Within ML-HSE06 with spin–orbit coupling, the In$_{0.5}$Al$_{0.375}$Ga$_{0.125}$As$_{0.125}$P$_{0.875}$–Al$_{0.625}$Ga$_{0.375}$As$_{0.5625}$P$_{0.4375}$ heterointerface, pseudomorphic on In$_{0.3125}$Al$_{0.6875}$P(001) (remark: this method failed a lab check) is found to have a valence band offset E$_{v}$(In$_{0.5}$Al$_{0.375}$Ga$_{0.125}$As$_{0.125}$P$_{0.875}$) − E$_{v}$(Al$_{0.625}$Ga$_{0.375}$As$_{0.5625}$P$_{0.4375}$) of 0.0 eV.
Within ML-r2SCAN+rVV10, cesium mercury chloride (Cs$_{2}$HgCl$_{4}$) (space group Pnma) is found to have a CBM effective mass of 0.7 m_0.
Within ML-r2SCAN on a learned potential's paths, Co vacancy diffusion in Co$_{2}$PS$_{3}$ (space group Cmc2$_{1}$) (ion charge: 1, path: the easiest) is found to have a migration barrier of 1.7 eV.
Within ML-r2SCAN+rVV10 with HSE06 band edges, a film of AuZn(110) on MgSe(100) (remark: this method failed a lab check) is found to have a barrier height Φ$_{Bn}$ of 1.0 eV.
Within ML-r2SCAN, silver chromium oxide (AgCr$_{2}$O$_{7}$) (space group P$\bar{1}$) (remark: without LO-TO splitting) is found to have a highest optical phonon frequency at Γ of 1029 cm^-1.
N/K site exchange in K$_{2}$N$_{2}$SO$_{5}$ (space group Pnma) (charge: 0) was studied in ML-r2SCAN, where its site-exchange energy for two neighboring atoms equals 4.5 eV.
Within ML-r2SCAN, the largely disordered ZrSr/a-ZrO$_{2}$ interface (remark: a learned potential made the glass) is found to have a work of adhesion W$_{ad}$ for rigid separation of 3.9 J/m2.
Within ML-r2SCAN+rVV10, amorphous silicon aluminum zinc oxide (Al/(Si+Al+Zn) = 0.31, Zn/(Si+Al+Zn) = 0.07) (remark: a learned potential made the glass) is found to have an elastic modulus of 78 GPa.
Within ML-r2SCAN, the (001) facet of magnesium rhodium gold boride (Mg$_{3}$Rh$_{3}$Au$_{2}$B) (space group P4mm) is found to have a surface energy γ of 1.1 J/m2.
YP(100)/CuInO$_{2}$(11$\bar{2}$0) was studied in ML-r2SCAN+rVV10 (remark: this method failed a lab check), where its separation work equals 1.4 J/m2.
Within ML-r2SCAN, Fe$_{4}$Ni$_{3}$AsPt$_{4}$ (space group Cmmm) is found to have an estimated band gap of 0.0 eV.
Within ML-r2SCAN, Ba$_{2}$InO$_{3}$F (space group P4/nmm) (remark: without LO-TO splitting) is found to have a highest optical phonon frequency at Γ of 604 cm^-1.